At the ML-DFT-r2SCAN level, RbSiF₆ in R3̄ shows a bulk elastic modulus of 17.8 GPa. According to ML-r²SCAN+rVV10, Ge4Te3S in R3m has a bulk elastic modulus of 36.8 GPa.